Machine-learning estimates, not calculations

## film of cubic Ti2C(110) on cubic ZnSe2(110)
surrogate r2SCAN+rVV10 results
remark: this method failed a lab check: work of separation
separation work: 4.05 J/m²